Estimates, from a fitted model

ML-estimated band gap [eV]
Ge2PbS5 | 2.53
CuAl0.7Ga0.3Te2 (copper aluminum gallium telluride) | 1.68
Hf0.2Ti0.8Se2 | 0.09
SrMnH9 | 2.68
NaYb(BS3)2 | 1.88
CaGdAgSe3 (calcium gadolinium silver selenide) | 2.11
Mg3Sb0.8Bi1.2 | 0.16
Rb2CsAs (rubidium cesium arsenide) | 0.86
Na2SrGeSe0.2S3.8 | 3.57
Sm4Se2.9S0.1O4 (Amm2, orthorhombic) | 1.92
InHg2SbCl4 | 2.58
AuSnPO5 | 2.98
Mg0.51Mn0.49GeN2 (Pna2_1, orthorhombic) | 2.83
SbP | 0.82
FeAgO0.12Se1.88 | 0.35
RbBZnSe3 | 2.79
MgFeV2O7 (magnesium iron vanadium oxide) | 1.91
Ag2IrF2(SeO3)2 (Cmce, orthorhombic) | 2.38
BaHfSe3 (barium hafnium selenide) | 1.36
Rb2SnTe3 (rubidium tin telluride) | 1.27
Mg0.78Ba0.22Se (magnesium barium selenide) | 3.16
Hg3PS4Br | 2.58
FeGa2.8Al0.2 | 0.40
GeCoSb | 0.27
Ta3Co3HgO13 (tantalum cobalt mercury oxide) | 2.03
Hf2N2S | 3.14
Tl2Zn3Se4 (thallium zinc selenide) | 1.97
Pb2CrMoO6 (lead chromium molybdenum oxide) | 1.25
As3TeSe2 | 0.93
B0.1As0.9 | 1.17
Mg0.6Ni0.4F2 (magnesium nickel fluoride) | 6.48
Cd0.7Mn0.3Te (cadmium manganese telluride) | 1.92